# Values estimated by a neural network

Q: What does ML-r²SCAN give for Co and Fe on each other's sites in CoFeGa (space group Pnma) (charge: 0)?
A: The energy to exchange two nearby atoms is 0.07 eV.

Task: estimate the ML-r²SCAN result for the (210) facet of tetragonal Sr₆Mg₉Sn₂Se₂S₁₅ (space group P4̄m2, no. 115) (from the bulk band edges).
Answer: ionization potential 3.90 eV